Machine-learning estimates for known or invented materials (not calculations)

ML-r2SCAN with HSE06's shift predicts that a-SiO₂-B₂O₃-Y₂O₃ (21.2 mol% B₂O₃ and 15.8 mol% Y₂O₃, balance SiO₂) (remark: a learned potential made the glass; this method failed a lab check) has an estimated Tauc gap of 6.69 eV.